At the ML-r²SCAN level, Fe₇S₈ScTe₃Tl (space group #194) shows a resistivity–mean free path product along the best axis of 49.7 ×10⁻¹⁶ Ω m².

According to ML-r²SCAN, Au₃Ga₃Ni₁₀TiZn₃ (space group #160) has a resistivity–mean free path product along the best axis of 10.7 ×10⁻¹⁶ Ω m².

According to ML-r2SCAN+rVV10, Ba₂La₄O₂Sb₃ (space group #139) has a resistivity–mean free path product along the best axis of 29.8 ×10⁻¹⁶ Ω m².

At the ML-r²SCAN level, V6Mo5Co (space group Immm) shows a resistivity–mean free path product along the best axis of 9.1 ×10⁻¹⁶ Ω m².

At the ML-r²SCAN level, AsBa₂Cr₃Rh₄ (space group #115) shows a resistivity–mean free path product along the best axis of 20.3 ×10⁻¹⁶ Ω m².

According to ML-r²SCAN, La₃Rh₂Ru (space group #65) has a resistivity–mean free path product along the best axis of 18.1 ×10⁻¹⁶ Ω m².

According to ML-r²SCAN, N₄OsSr₄ (space group #2) has a resistivity–mean free path product along the best axis of 189 ×10⁻¹⁶ Ω m².

At the ML-r²SCAN level, AcMg6ZnIn6Pt2 (space group R-3m) shows a resistivity–mean free path product along the best axis of 15.4 ×10⁻¹⁶ Ω m².

According to ML-r²SCAN, Cu₄MgSc₅ (space group #123) has a resistivity–mean free path product along the best axis of 10.4 ×10⁻¹⁶ Ω m².

According to ML-r²SCAN, AuLa₆O₂Pt₃Sb₈ (space group #38) has a resistivity–mean free path product along the best axis of 25.3 ×10⁻¹⁶ Ω m².

According to ML-r²SCAN, CuPdSe₂ (space group #176) has a resistivity–mean free path product along the best axis of 15.6 ×10⁻¹⁶ Ω m².

At the ML-r²SCAN level, CuNaSn₃ (space group #107) shows a resistivity–mean free path product along the best axis of 14.1 ×10⁻¹⁶ Ω m².

According to ML-r²SCAN, GaHf₃PdRhSc₁₃ (space group #119) has a resistivity–mean free path product along the best axis of 27.0 ×10⁻¹⁶ Ω m².

At the ML-r2SCAN+rVV10 level, Ge₃ORu₈ (space group #166) shows a resistivity–mean free path product along the best axis of 9.3 ×10⁻¹⁶ Ω m².

According to ML-r²SCAN, La3Pd2Se2Ge4 (space group Immm) has a resistivity–mean free path product along the best axis of 19.7 ×10⁻¹⁶ Ω m².

At the ML-r²SCAN level, As₄Au₃Pt₅Ti₁₅ (space group #166) shows a resistivity–mean free path product along the best axis of 20.8 ×10⁻¹⁶ Ω m².

At the ML-r²SCAN level, Ga₂Sr₅Tl₅ (space group #12) shows a resistivity–mean free path product along the best axis of 22.0 ×10⁻¹⁶ Ω m².

At the ML-r²SCAN level, BaPF (space group Cmcm) shows a resistivity–mean free path product along the best axis of 15.7 ×10⁻¹⁶ Ω m².

According to ML-r²SCAN, RhPt3Zn2 (space group Pmc21) has a resistivity–mean free path product along the best axis of 11.0 ×10⁻¹⁶ Ω m².

At the ML-r2SCAN+rVV10 level, Al3CrFe2Te8 (space group C2/m) shows a resistivity–mean free path product along the best axis of 115 ×10⁻¹⁶ Ω m².

At the ML-r2SCAN+rVV10 level, Hf₇MgNi₄Ta₂ (space group #46) shows a resistivity–mean free path product along the best axis of 16.0 ×10⁻¹⁶ Ω m².

At the ML-r²SCAN level, Ag₂Au₂FeLa₆Pt (space group #65) shows a resistivity–mean free path product along the best axis of 15.5 ×10⁻¹⁶ Ω m².

According to ML-r2SCAN+rVV10, SeTe₃ (space group #65) has a resistivity–mean free path product along the best axis of 6.85 ×10⁻¹⁶ Ω m².

At the ML-r²SCAN level, Fe₅Ir₂Mn₇Ti₂ (space group #12) shows a resistivity–mean free path product along the best axis of 17.8 ×10⁻¹⁶ Ω m².

According to ML-r²SCAN, GaOSc₂Ti (space group #123) has a resistivity–mean free path product along the best axis of 23.1 ×10⁻¹⁶ Ω m².

According to ML-r²SCAN, Cu₆MnV₂ (space group #12) has a resistivity–mean free path product along the best axis of 14.5 ×10⁻¹⁶ Ω m².

At the ML-r2SCAN+rVV10 level, AsFeSn (space group #4) shows a resistivity–mean free path product along the best axis of 25.2 ×10⁻¹⁶ Ω m².

According to ML-r²SCAN, Mg2AgZn (space group Pmmm) has a resistivity–mean free path product along the best axis of 9.6 ×10⁻¹⁶ Ω m².

According to ML-r²SCAN, Ba₂Ir₂MnScSn₃ (space group #38) has a resistivity–mean free path product along the best axis of 22.0 ×10⁻¹⁶ Ω m².

At the ML-r²SCAN level, MnNbPt₄ (space group #12) shows a resistivity–mean free path product along the best axis of 11.4 ×10⁻¹⁶ Ω m².

According to ML-r²SCAN, C₂GeSiTi₄ (space group #187) has a resistivity–mean free path product along the best axis of 11.9 ×10⁻¹⁶ Ω m².

At the ML-r²SCAN level, C₃Mo₂Nb₂ (space group #12) shows a resistivity–mean free path product along the best axis of 11.3 ×10⁻¹⁶ Ω m².